Surrogate-model predictions

compound  space group  system  theory  remark  result
2H-AlN  -  As on N's site next to a vacancy of Al  estimated HSE06  shallow levels aren't counted  -2/-3 ionization level above the VBM 3.86 eV
ceria (CeO2)  Fm-3m  manganese interstitial beside nitrogen in place of one oxygen atom  surrogate HSE06  shallow levels aren't counted  +6/+4 level relative to the VBM 0.95 eV
diamond cubic Si  -  C on Si's site next to Co on Si's site  ML-estimated HSE06  shallow levels aren't counted  E(0/-1) − E_VBM 0.75 eV
bulk hexagonal BN  -  substitutional Si on the B site adjacent to the In-on-B substitution  ML-estimated HSE06  shallow levels aren't counted  transition level for 0/-1 relative to the VBM 3.59 eV